Surrogate-model predictions

* Co2B(110) on top of NbAs2(10-1): ML-estimated r²SCAN+rVV10 work of separation 3.4 J/m²
* Ir2P(111) on top of BiO2(111): ML-estimated r²SCAN+rVV10 (remark: this method failed a lab check: work of separation) work of separation 2.7 J/m²
* Cu2CdSnTe4(001) on top of Ba2BiSbO6(01-12): ML-estimated r²SCAN+rVV10 work of separation 0.8 J/m²
* SrNbO3(010) on top of NbIr(110): ML-estimated r²SCAN+rVV10 work of separation 3.8 J/m²
* Li(100) on top of fcc Co(100): ML-estimated r²SCAN+rVV10 work of separation 2.4 J/m²
* Ti2N(110) on top of hexagonal GaN(10-10): ML-estimated r²SCAN+rVV10 (remark: this method failed a lab check: work of separation) work of separation 3 J/m²
* Mo3Si(111) on top of Cu(100): ML-estimated r²SCAN+rVV10 work of separation 3.5 J/m²
* NbAu2(10-10) on top of MgCl2(0001): ML-estimated r²SCAN+rVV10 (remark: this method failed a lab check: work of separation) work of separation 0.3 J/m²